an ML model of a dielectric-dependent hybrid + SOC gives the β-Al1.25In0.25Ga0.5O3/β-AlGa0.75In0.25O3 heterojunction on a (001) β-In0.25Ga1.75O3 substrate (remark: this method failed a lab check) a conduction-band offset (β-AlIn0.25Ga0.75O3 minus β-Al1.25In0.25Ga0.5O3) of -0.12 eV.
an ML model of a dielectric-dependent hybrid + SOC predicts that the β-Ga2O3/β-AlScO3 heterojunction on a (−201) β-In0.25Ga1.75O3 substrate (remark: this method failed a lab check) has a conduction-band offset (β-AlScO3 minus β-Ga2O3) of 1.65 eV.
an ML model of a dielectric-dependent hybrid + SOC predicts that the BaSnO3/La0.5Bi0.5Sc0.5Lu0.5O3 heterojunction on a (001) La0.5Bi0.5Sc0.5Lu0.5O3 substrate (remark: this method failed a lab check) has a conduction-band offset (La0.5Bi0.5Sc0.5Lu0.5O3 minus BaSnO3) of 2.19 eV.
an ML model of a dielectric-dependent hybrid + SOC predicts that the SrHfO3/BaSnO3 heterojunction on a (001) KNb0.5Sb0.5O3 substrate (remark: this method failed a lab check) has a conduction-band offset (BaSnO3 minus SrHfO3) of -2.98 eV.
an ML model of a dielectric-dependent hybrid + SOC gives β-Al0.75In0.25GaO3/β-AlGaO3 on β-Al0.75Ga1.25O3(−201) (remark: this method failed a lab check) a conduction-band offset (β-AlGaO3 minus β-Al0.75In0.25GaO3) of 0.37 eV.
an ML model of a dielectric-dependent hybrid + SOC predicts that the SrTi0.75Sn0.25O3/NaNb0.5Ta0.5O3 heterojunction on a (001) LaScO3 substrate (remark: this method failed a lab check) has a conduction-band offset (NaTa0.5Nb0.5O3 minus SrSn0.25Ti0.75O3) of -0.22 eV.
an ML model of a dielectric-dependent hybrid + SOC gives KTa0.5Sb0.5O3/Sr0.5Pb0.5TiO3 on Y0.5Bi0.5ScO3(001) (remark: this method failed a lab check) a conduction-band offset (Sr0.5Pb0.5TiO3 minus KTa0.5Sb0.5O3) of -0.97 eV.
an ML model of a dielectric-dependent hybrid + SOC predicts that the Sr0.5Pb0.5Zr0.75Hf0.25O3/CaZrO3 heterojunction on a (001) SrHfO3 substrate (remark: this method failed a lab check) has a conduction-band offset (CaZrO3 minus Sr0.5Pb0.5Zr0.75Hf0.25O3) of 0.66 eV.
an ML model of a dielectric-dependent hybrid + SOC gives the SrSnO3/BiAlO3 heterojunction on a (001) NdGaO3 substrate (remark: this method failed a lab check) a conduction-band offset (BiAlO3 minus SrSnO3) of -0.72 eV.
an ML model of a dielectric-dependent hybrid + SOC gives the β-Ga0.5Al1.5O3/β-In0.25Al0.75GaO3 heterojunction on a (010) β-In0.25Ga1.75O3 substrate (remark: this method failed a lab check) a conduction-band offset (β-Al0.75In0.25GaO3 minus β-Al1.5Ga0.5O3) of -0.88 eV.
an ML model of a dielectric-dependent hybrid + SOC predicts that the Sr0.5Ca0.5Zr0.5Ti0.5O3/PbHfO3 heterojunction on a (001) LaInO3 substrate (remark: this method failed a lab check) has a conduction-band offset (PbHfO3 minus Sr0.5Ca0.5Zr0.5Ti0.5O3) of -0.07 eV.
an ML model of a dielectric-dependent hybrid + SOC predicts that the β-Al1.5In0.25Ga0.25O3/β-Ga0.75Al1.25O3 heterojunction on a (010) β-Al0.25Ga1.75O3 substrate (remark: this method failed a lab check) has a conduction-band offset (β-Al1.25Ga0.75O3 minus β-Al1.5In0.25Ga0.25O3) of 0.35 eV.